Estimated by a model fitted to DFT

| Formula | System | Functional | Remark | Result |
|---|---|---|---|---|
| zinc-blende ZnSe | Hf occupying one Zn site and a single Zn vacancy side by side | ML-predicted HSE06 | shallow levels aren't counted | transition level below conduction band (+2/+1) 2.39 eV |
| rock-salt MgO | Na on Mg's site next to Sb on Mg's site | estimated HSE06 | shallow levels aren't counted | transition level below conduction band (0/-2) 0.68 eV |
| 2H-WSe2 | rhenium replacing a tungsten atom next to rhenium replacing a tungsten atom | ML-predicted HSE06 | shallow levels aren't counted | transition level below conduction band (+1/0) 0.71 eV |
| monoclinic Ga2O3 | complex of a chlorine atom occupying an oxygen site and lithium at a gallium site | ML-estimated HSE06 | shallow levels aren't counted | transition level below conduction band (+1/0) 3.03 eV |